Machine-learning estimates, not calculations

compound & theory & remark & work of separation W_sep [J m⁻²] \\
\hline
cubic Ag(111)/cubic TbAs(100) & ML-predicted r²SCAN+rVV10 & - & 1.32 \\
tetragonal CuAl2(110)/tetragonal MgSiAs2(001) & ML-predicted r²SCAN+rVV10 & this method failed a lab check: work of separation & 1.53 \\
hexagonal ZrTe(10-11)/rhombohedral NaHoS2(0001) & ML-predicted r²SCAN+rVV10 & this method failed a lab check: work of separation & 1.03 \\
orthorhombic ZnCl2(010)/tetragonal Sr2TiO4(001) & ML-predicted r²SCAN+rVV10 & - & 0.76 \\